Crystal & Space group & Functional & Electronic contribution to the dielectric constant \\
\hline
Ca$_3$MnAs$_2$O$_9$ & Ama2, No. 40 & ML-HSE06 & 3.04 \\